Output of a DFT surrogate for real and hypothetical materials (not simulated directly)

At the ML-r²SCAN level, Ca1 O2 Zn1(100) (space group I-42d) shows an estimated electronic band gap of the surface of 2.50 eV.